Learned estimates of DFT results for real and hypothetical materials (not simulated directly).

Crystal & Symmetry & Case & Method & Remark & Result \\
\hline
tetragonal ZnCa$_{4}$O$_{5}$ & I-4 & - & ML-r²SCAN & - & κ$_{L}$ (avg., isotopically pure, 300 K, r2SCAN-BTE) 9.4 W/(m K) \\
orthorhombic Mg$_{2}$PN$_{3}$ & Cmc2$_{1}$ & Li substitutional on Mg (Li$_{\mathrm{Mg}}$) & ML-r2SCAN with HSE06 band edges & further charges may be stable & (0/−) thermodynamic transition level above the valence band edge 0.73 eV \\
monoclinic Cs$_{3}$Fr$_{2}$HBr$_{4}$Cl$_{6}$ & P2/c & (010) surface & ML-r2SCAN+rVV10 & - & valence band maximum below the vacuum level 5.92 eV \\
orthorhombic Ga$_{2}$RuLa & Pnma & Ga–Ru antisite pair, charge: 0 & ML-r²SCAN & - & formation energy of a close antisite pair 1.25 eV \\